## gallium(010)–ML palladium diselenide interface
ML-r²SCAN+rVV10 with HSE06 band edges results
remark: this method failed a lab check
electron injection barrier: 0.93 eV

## Ta$_2$Se–ML MoSi$_2$N$_4$ interface
ML-r²SCAN+rVV10 with HSE06 band edges results
remark: this method failed a lab check
electron injection barrier: 0.29 eV

## tantalum(111)–ML MoSi$_2$N$_4$ interface
ML-r²SCAN+rVV10 with HSE06 band edges results
remark: this method failed a lab check
electron injection barrier: -0.07 eV

## thallium(10-10)–ML h-BN interface
ML-r²SCAN+rVV10 with HSE06 band edges results
remark: this method failed a lab check
electron injection barrier: 2.29 eV

## aluminum(110)–ML tin disulfide interface
ML-r²SCAN+rVV10 with HSE06 band edges results
remark: this method failed a lab check
electron injection barrier: 0.89 eV

## ruthenium(10-10)–ML palladium diselenide interface
ML-r²SCAN+rVV10 with HSE06 band edges results
remark: this method failed a lab check
electron injection barrier: 1.16 eV

## platinum(110)–ML antimonene interface
ML-r²SCAN+rVV10 with HSE06 band edges results
remark: this method failed a lab check
electron injection barrier: 0.96 eV

## cobalt disilicide (111)–ML gallium telluride interface
ML-r²SCAN+rVV10 with HSE06 band edges results
remark: this method failed a lab check
electron injection barrier: 1.27 eV

## vanadium ditelluride–ML molybdenum ditelluride interface
ML-r²SCAN+rVV10 with HSE06 band edges results
remark: this method failed a lab check
electron injection barrier: 1.02 eV

## nickel monoaluminide (110)–ML molybdenum ditelluride interface
ML-r²SCAN+rVV10 with HSE06 band edges results
remark: this method failed a lab check
electron injection barrier: 0.54 eV

## chromium(110)–ML germanium selenide interface
ML-r²SCAN+rVV10 with HSE06 band edges results
remark: this method failed a lab check
electron injection barrier: 1.04 eV

## monolayer PtS2 on Ru(10-10)
ML-r²SCAN+rVV10 with HSE06 band edges results
remark: this method failed a lab check
electron injection barrier: 1.60 eV

## ruthenium(0001)–ML palladium diselenide interface
ML-r²SCAN+rVV10 with HSE06 band edges results
remark: this method failed a lab check
electron injection barrier: 1.07 eV

## monolayer ZrS3 on Co(10-10)
ML-r²SCAN+rVV10 with HSE06 band edges results
remark: this method failed a lab check
electron injection barrier: 0.22 eV

## nickel disilicide (110)–ML WSSe (S side down) interface
ML-r²SCAN+rVV10 with HSE06 band edges results
remark: this method failed a lab check
electron injection barrier: 0.87 eV

## nickel monoaluminide (110)–ML bismuth oxychloride interface
ML-r²SCAN+rVV10 with HSE06 band edges results
remark: this method failed a lab check
electron injection barrier: -0.01 eV